Machine-learning estimates, not calculations

a film of orthorhombic Cs2Se3 (010) on tetragonal BaTe3 (001) was studied in ML-r2SCAN+rVV10, where its work of separation equals 0.27 J/m².